These calculated values have been blurred a little, so none is exact

Compound; Space group; Case; Method; Remark; Result
GaP; F-43m; Ru migration by the interstitial mechanism, zinc-blende, charge 0, unpaired electrons: 2; approximate r²SCAN; -; migration barrier (in all three dimensions) 1.2 eV
TiO2; I41/amd; Al migration by the vacancy mechanism, anatase, on Ti's site, paired with a vacancy of Ti, charge -5; approximate r²SCAN; The guest and the vacancy have formal charges of one sign, so they may repel, and be kept together only by the definition; migration barrier (within the (1 0 -1) plane) 2.32 eV
α-quartz silica; P3₂21; Sb diffusing interstitially, 3+ charge state; approximate r²SCAN; The lowest form's or the saddle's largest moves, in the smaller cell and then in HSE06, add up to over 0.8 Å, so HSE06's value is less sure; migration barrier (along [0 0 1]) 0.8 eV
InP; F-43m; S migration by the interstitial mechanism, zinc-blende, charge 0; approximate r²SCAN; -; migration barrier (in all three dimensions) 0.21 eV
tetragonal strontium titanate; I4/mcm; Be diffusing interstitially, 2+ charge state; approximate HSE06; -; migration barrier (in all three dimensions) 0.97 eV
zinc-blende ZnSe; F4̄3m; Ni–vacancy pair moving on the Zn sublattice, 2- charge state, unpaired electrons: 2; approximate r²SCAN; -; migration barrier (in all three dimensions) 1.5 eV
rock-salt magnesium oxide; Fm3̄m; Be–vacancy pair moving on the Mg sublattice, 2- charge state; approximate r²SCAN; -; migration barrier (in all three dimensions) 2.13 eV
cuprite cuprous oxide; Pn3̄m; Al diffusing interstitially, 1+ charge state; approximate HSE06; "The r2SCAN search in the smaller supercell gave a path whose top lies 0.6 eV above this path's highest saddle in that same cell; r2SCAN's barrier changed by +0.35 eV from the smaller supercell to the larger, so it may not be converged in the cell's size; In r2SCAN a form with the displaced host atom further from the guest, or the host further rearranged, lies up to 0.2 eV below the lowest compact form"; migration barrier (in all three dimensions) 1.4 eV